Fm-3m Rh(110) on Fd-3m ZnCr2O4(100) | ML-r2SCAN+rVV10 | interfacial dipole -1.26 eV
Pm-3m HoMg (110)/Pna21 ZnGeN2 (010) interface | ML-r2SCAN+rVV10 | interfacial dipole -0.79 eV
P63/mmc C (0001)/P63/mmc InSe (0001) interface | ML-r2SCAN+rVV10 | interfacial dipole -0.33 eV
Pm-3m TbZn (100)/Immm LiC (011) interface | ML-r2SCAN+rVV10 | interfacial dipole 1.20 eV
F-43m SiGe(110) on P41212 SiO2(001) | ML-r2SCAN+rVV10 | interfacial dipole -1.95 eV
R-3c AlF3 (11-20)/Cmc21 Ag2GeS3 (100) interface | ML-r2SCAN+rVV10 | interfacial dipole 1.05 eV
Fm-3m CaF2 (111)/Cmce Bi2TeO6 (010) interface | ML-r2SCAN+rVV10 | interfacial dipole -0.92 eV
Fm-3m SrO (100)/Pnma LaRhO3 (100) interface, fit 2 | ML-r2SCAN+rVV10 | interfacial dipole -1.55 eV
R-3m PdCoO2 (01-12)/P4/nmm SmSF (001) interface | ML-r2SCAN+rVV10 | interfacial dipole -0.14 eV
P63/mmc Cd (10-10)/P63/mmc AgAlO2 (10-10) interface | ML-r2SCAN+rVV10 | interfacial dipole -0.16 eV
P-4m2 InGaP2(112) [zincblende (110)] on Fm-3m MgO(100) | ML-r2SCAN+rVV10 | interfacial dipole 0.90 eV
Fm-3m Au (110)/R-3c LaAlO3 (0001) interface, fit 3 | ML-r2SCAN+rVV10 | interfacial dipole 1.25 eV